Estimates, from a fitted model

For each compound: ML-estimated ionization energy [electronvolts]; ML-estimated bulk modulus K [gigapascals]; ML-estimated linear coefficient of thermal expansion [10⁻⁶/K]
H5GeCI3N2 5.56, 10.5, 26.5
K3Sb2I9 5.93, 12.6, 34.0
RuI4 5.72, 14.9, 28.7
LaZn3Sb3 4.69, 54, 13.2
Xe0.7Li0.3 6.93, 7.3, 49.4
triclinic K7Ga3O8 (space group P-1, no. 2) 4.47, 49.0, 20.4
La2CrN4 4.52, 126, 10.1
BeGeSb2 4.92, 61, 6.6